Q: What does ML-r²SCAN+rVV10 give for BaIn2Se2S2 [Cccm] (at 300 K)?
A: The isotopically pure lattice thermal conductivity is 2.43 W/(m K).

Q: What does ML-DFT-r2SCAN give for TlPd2Se3 [P-3m1] (at 300 K)?
A: The isotopically pure lattice thermal conductivity is 1.54 W/(m K).

Task: estimate the ML-r²SCAN+rVV10 result for ordered Pr₄Si₂.₅Sn₁.₅Se₃O₁₁ [No. 148] (temperature: 300).
Answer: mean lattice thermal conductivity with one isotope of each element at 300 K by the Boltzmann equation in r2SCAN 1.09 W/(m K)

Q: What does ML-DFT-r2SCAN give for GaZn₃RbO₅ [No. 8] (temperature: 300)?
A: The mean lattice thermal conductivity with one isotope of each element at 300 K by the Boltzmann equation in r2SCAN is 4.5 W/(m K).

Task: estimate the ML-DFT-r2SCAN result for Ga₄CuAs₃Te₂ [No. 119] (temperature: 300).
Answer: mean lattice thermal conductivity with one isotope of each element at 300 K by the Boltzmann equation in r2SCAN 13.2 W/(m K)

Task: estimate the ML-DFT-r2SCAN result for InSeO₃F [No. 2] (temperature: 300 K).
Answer: isotopically pure lattice thermal conductivity 3.02 W/(m K)

Task: estimate the ML-r²SCAN+rVV10 result for BiKTeSe [No. 216].
Answer: mean lattice thermal conductivity with one isotope of each element at 300 K by the Boltzmann equation in r2SCAN 1.04 W/(m K)

Q: What does ML-DFT-r2SCAN give for ordered Ca₂MgW₀.₆Mo₀.₄O₆ [No. 87]?
A: The mean lattice thermal conductivity with one isotope of each element at 300 K by the Boltzmann equation in r2SCAN is 2.82 W/(m K).

Q: What does ML-DFT-r2SCAN give for Ag2CdCTe2S2 [C2]?
A: The mean lattice thermal conductivity with one isotope of each element at 300 K by the Boltzmann equation in r2SCAN is 0.45 W/(m K).

Q: What does ML-DFT-r2SCAN give for Be₂GeON₂ [No. 186]?
A: The mean lattice thermal conductivity with one isotope of each element at 300 K by the Boltzmann equation in r2SCAN is 93 W/(m K).

Task: estimate the ML-r²SCAN+rVV10 result for Pt₃Ta₂S₈ [No. 55].
Answer: mean lattice thermal conductivity with one isotope of each element at 300 K by the Boltzmann equation in r2SCAN 16.9 W/(m K)

Task: estimate the ML-r²SCAN+U result for VMn₂F₆ [No. 136] (temperature: 300 K).
Answer: isotopically pure lattice thermal conductivity 7.0 W/(m K)